Surrogate-model predictions

polar orthorhombic HfO2, N on O's site next to interstitial Be
functional: ML-estimated HSE06
neutral-state association energy: 2.49 eV